# Predictions of a model fitted to DFT for known or invented materials (not first-principles results)

Ba2Al2Bi3 (C2/m) by ML-r2SCAN+rVV10, quasi-harmonic to first order => r2SCAN-calculated average linear thermal expansivity at room temperature 15 ×10⁻⁶ K⁻¹
Sc3Ag3Sb4 (I-43d) by ML-r2SCAN, quasi-harmonic to first order => r2SCAN-calculated average linear thermal expansivity at room temperature 17 ×10⁻⁶ K⁻¹
TiHfO4 (Cmmm) by ML-r2SCAN, quasi-harmonic to first order => r2SCAN-calculated average linear thermal expansivity at room temperature 6 ×10⁻⁶ K⁻¹
TiVSi3 (P63/mmc) by ML-r2SCAN, quasi-harmonic to first order => r2SCAN-calculated average linear thermal expansivity at room temperature 8 ×10⁻⁶ K⁻¹
Mo3Ga10 (P63/mmc) by ML-r2SCAN => orientation-averaged linear expansion coefficient α(300 K) 11 ×10⁻⁶ K⁻¹
ruthenium monosilicide (P213) by ML-r2SCAN, quasi-harmonic to first order => r2SCAN-calculated average linear thermal expansivity at room temperature 6 ×10⁻⁶ K⁻¹
CuGa (C2/m) by ML-r2SCAN => orientation-averaged linear expansion coefficient α(300 K) 18 ×10⁻⁶ K⁻¹
BaAgSeF (P4/nmm) by ML-r2SCAN => orientation-averaged linear expansion coefficient α(300 K) 21 ×10⁻⁶ K⁻¹
Ti3N4 (Pca21) by ML-r2SCAN => orientation-averaged linear expansion coefficient α(300 K) 9 ×10⁻⁶ K⁻¹
SnSiF6 (Fm-3m) by ML-r2SCAN, quasi-harmonic to first order => r2SCAN-calculated average linear thermal expansivity at room temperature 17 ×10⁻⁶ K⁻¹
thorium monosilicide (Cmcm) by ML-r2SCAN, quasi-harmonic to first order => r2SCAN-calculated average linear thermal expansivity at room temperature 9 ×10⁻⁶ K⁻¹
DyIr6B4 (P6/mmm) by ML-r2SCAN, quasi-harmonic to first order => r2SCAN-calculated average linear thermal expansivity at room temperature 6 ×10⁻⁶ K⁻¹
Ca14Nd3Bi4Ir3O20 (Pc) by ML-r2SCAN+rVV10, quasi-harmonic to first order => r2SCAN-calculated average linear thermal expansivity at room temperature 9 ×10⁻⁶ K⁻¹
LaPdRh (P-62m) by ML-r2SCAN => orientation-averaged linear expansion coefficient α(300 K) 12 ×10⁻⁶ K⁻¹
Fe6Ge2N (P4/mmm) by ML-r2SCAN => orientation-averaged linear expansion coefficient α(300 K) 13 ×10⁻⁶ K⁻¹
Ca5Ag2N2 (C2/m) by ML-r2SCAN => orientation-averaged linear expansion coefficient α(300 K) 16 ×10⁻⁶ K⁻¹
Cu2HgSiS4 (I-42m) by ML-r2SCAN+rVV10 => orientation-averaged linear expansion coefficient α(300 K) 9 ×10⁻⁶ K⁻¹
Ni3Sb (P63/mmc) by ML-r2SCAN, quasi-harmonic to first order => r2SCAN-calculated average linear thermal expansivity at room temperature 14 ×10⁻⁶ K⁻¹
HgAt3 (C2) by ML-r2SCAN => orientation-averaged linear expansion coefficient α(300 K) 25 ×10⁻⁶ K⁻¹
CuAlOSe (P21/c) by ML-r2SCAN+U => orientation-averaged linear expansion coefficient α(300 K) 11 ×10⁻⁶ K⁻¹
Mg36Sc7FeNi12 (Pmm2) by ML-r2SCAN, quasi-harmonic to first order => r2SCAN-calculated average linear thermal expansivity at room temperature 16 ×10⁻⁶ K⁻¹
ScHf2Al3 (R-3m) by ML-r2SCAN, quasi-harmonic to first order => r2SCAN-calculated average linear thermal expansivity at room temperature 9 ×10⁻⁶ K⁻¹
Fe6Hg (R-3m) by ML-r2SCAN, quasi-harmonic to first order => r2SCAN-calculated average linear thermal expansivity at room temperature 14 ×10⁻⁶ K⁻¹
K4LaYSb6Te20 (R32) by ML-r2SCAN, quasi-harmonic to first order => r2SCAN-calculated average linear thermal expansivity at room temperature 21 ×10⁻⁶ K⁻¹